This document contains no calculations or measurements, only machine-learned estimates of what each named method would give. Some random noise has been added.

For the Zr_Si–Mn_i center in zinc-blende SiGe (ordered arrangement of the alloy atoms), the pairing energy for neutral defects (> 0 is attractive) expected from surrogate HSE06 is 0.9 eV.
Within surrogate r2SCAN, the work of separation for a film of RuAl(110) on β-YF3-structured YF3(111) with 7.6e14 magnesium atoms per square centimetre at the interface (remark: not checked against measurements) comes to about 0.6 J/m2.
Surrogate r²SCAN+rVV10 relaxed separation work for rock salt-structured MgO(001) coated with CoAl(110), with 3.8 atoms of magnesium per square nanometre at the boundary (remark: this method failed a lab check: a work of adhesion's change between two substrates): about 0.7 J/m2.
Surrogate r²SCAN+rVV10 relaxed work of adhesion for the V(110)/rhombohedral oxyfluoride-structured YOF(0001) stack with 1.2e15 atoms/cm² of phosphorus between the layers (remark: this method failed a lab check: a work of adhesion's change between two substrates): 0.45 J/m2.
For the W_i-Sb_O associate in anatase titania, the E_bind for neutral defects (positive if bound) expected from surrogate HSE06 is 1.99 eV.
We report the surrogate r2SCAN segregation energy (best interface site versus semiconductor bulk, negative values favour pile-up) for a single chromium interstitial at the buried interface of a-Nb2O5-covered Si(001) (remark: an idealized interface; a learned potential made the glass) as 0.47 eV.
We consider sulfur at the oxygen position next to a vanadium interstitial in alpha-quartz silica (P3221, trigonal), for which the surrogate HSE06 binding energy of the complex (positive if bound) for neutral pair from neutral constituents is 0.6 eV.
Surrogate HSE06 puts the E<sub>bind</sub> (neutral pair from neutral constituents, energy released on pairing) for a substitutional C impurity next to a S interstitial in germanium at 1.4 eV.
Question: For the defect in diamond cubic Si (Fd-3m, cubic) made by adding the C_i defect to the Ge3V complex, what is the attachment energy (one extra neutral interstitial joining a neutral cluster, positive if bound) in surrogate HSE06? Answer: 5.6 eV.
In surrogate HSE06, the association energy (positive if bound) for neutral pair from neutral constituents associated with S on O's site next to interstitial Ni in Si2N2O (Cmc21) is 0.34 eV.
The surrogate r2SCAN functional places the work of separation for Pd(001) on HfO2(210) (polar orthorhombic hafnia type) with 13.1 hydrogen atoms per square nanometre where the two meet (remark: not checked against measurements) at 0.6 J/m2.
Surrogate HSE06 | the vacancy–iron complex (V_B–Fe_B) in zinc-blende BAs | E_b (neutral defects, positive means attraction) | 1.2 eV
Note on the In(101)-on-fluorite-structured CeO2(111) interface carrying 6.7 atoms/nm² of boron (remark: not checked against measurements): relaxed separation work with surrogate r2SCAN is 0.7 J/m2.
Estimated binding energy (positive if they attract) (between neutral defects) for Se on O's site next to interstitial C in cubic Y2O3 (Ia-3) (surrogate HSE06): about 0.2 eV.
